Machine-learning estimates for materials that may not exist:

(NH₄)₂Cr₃O₈ (P4bm) was studied in ML-r2SCAN+U+rVV10 shifted to the HSE06 gap, where its birefringence at long wavelengths equals 0.051.

Al₃IrS₆ (R-3) was studied in ML-r2SCAN shifted to the HSE06 gap, where its birefringence at long wavelengths equals 0.073.